Machine-learning estimates, not calculations

orthorhombic Cu$_{3}$Ge(100)/monoclinic CaAl$_{4}$O$_{7}$(100) stack by ML-predicted r2SCAN+rVV10 (remark: this method failed a lab check: work of separation) => work of separation 0.66 J m⁻²
tetragonal Cu$_{2}$ZnSnS$_{4}$(001)/tetragonal BaO$_{2}$(001) stack by ML-predicted r2SCAN+rVV10 => work of separation 0.76 J m⁻²
tetragonal TeO$_{2}$(100)/orthorhombic ThS$_{2}$(011) stack by ML-predicted r2SCAN+rVV10 => work of separation 0.94 J m⁻²
orthorhombic SrSn(001)/hexagonal Tm(10$\bar{1}$1) stack by ML-predicted r2SCAN+rVV10 => work of separation 1.62 J m⁻²
TiAl(101) in contact with ZrO$_{2}$($\bar{1}$11) (baddeleyite structure) by ML-predicted r2SCAN+rVV10 (remark: this method failed a lab check: a work of adhesion's change between two substrates) => work of separation 1.62 J m⁻²
cubic NaF(100)/cubic Rb$_{2}$SnCl$_{6}$(100) stack by ML-predicted r2SCAN+rVV10 => work of separation 0.17 J m⁻²
Fm-3m LuS(100) on Pm-3m YbIn(100) by ML-predicted r2SCAN+rVV10 => work of separation 1.47 J m⁻²
cubic NdZn(110)/orthorhombic ZnGeN$_{2}$(010) stack by ML-predicted r2SCAN+rVV10 (remark: this method failed a lab check: work of separation) => work of separation 2.41 J m⁻²
cubic Pb(100)/tetragonal Mo$_{5}$Si$_{3}$(100) stack by ML-predicted r2SCAN+rVV10 => work of separation 2.37 J m⁻²
hexagonal YSi$_{2}$(10$\bar{1}$1)/trigonal Co$_{2}$AlSi$_{2}$(01$\bar{1}$1) stack by ML-predicted r2SCAN+rVV10 => work of separation 2.12 J m⁻²
cubic ZrRh$_{3}$(110)/tetragonal Ta$_{2}$B(101) stack by ML-predicted r2SCAN+rVV10 => work of separation 6.47 J m⁻²
Pbcn W2C(101) on Fm-3m Co2FeAl(111) by ML-predicted r2SCAN+rVV10 => work of separation 4.95 J m⁻²
tetragonal NbTe$_{4}$(100)/trigonal Co$_{2}$AlSi$_{2}$(0001) stack by ML-predicted r2SCAN+rVV10 => work of separation 0.77 J m⁻²
cubic LaPb$_{3}$(100)/cubic BAs(110) stack by ML-predicted r2SCAN+rVV10 (remark: this method failed a lab check: work of separation) => work of separation 1.31 J m⁻²
Fm-3m Al(110) on P63/mmc Re(0001) by ML-predicted r2SCAN+rVV10 => work of separation 3.62 J m⁻²
Pm-3m TmMg(110) on P6/mmm MgB2(10-11) by ML-predicted r2SCAN+rVV10 => work of separation 2.52 J m⁻²
rhombohedral Zr$_{3}$O(0001)/monoclinic Nb$_{2}$O$_{5}$(100) stack by ML-predicted r2SCAN+rVV10 (remark: this method failed a lab check: work of separation) => work of separation 4.91 J m⁻²
tetragonal InGaP$_{2}$(112) [zincblende (110)]/cubic MgAl$_{2}$O$_{4}$(110) stack by ML-predicted r2SCAN+rVV10 => work of separation 1.2 J m⁻²
hexagonal Be(0001)/rhombohedral B$_{6}$As(10$\bar{1}$1) stack by ML-predicted r2SCAN+rVV10 (remark: this method failed a lab check: work of separation) => work of separation 2.1 J m⁻²
cubic Nb$_{3}$Sn(110)/cubic TiW(110) [bcc (110)] stack by ML-predicted r2SCAN+rVV10 => work of separation 4.73 J m⁻²
P4/nmm BiOCl(001) on Fd-3m ZnGa2O4(100) by ML-predicted r2SCAN+rVV10 => work of separation 0.44 J m⁻²
tetragonal TeO$_{2}$(110)/monoclinic YNbO$_{4}$(22$\bar{1}$) stack by ML-predicted r2SCAN+rVV10 => work of separation 1.06 J m⁻²
tetragonal ZrAl$_{3}$(001)/cubic Y$_{2}$C$_{3}$(100) stack by ML-predicted r2SCAN+rVV10 => work of separation 2.34 J m⁻²
Fm-3m Al(111) on Pnma Pd3B(001) by ML-predicted r2SCAN+rVV10 => work of separation 3.41 J m⁻²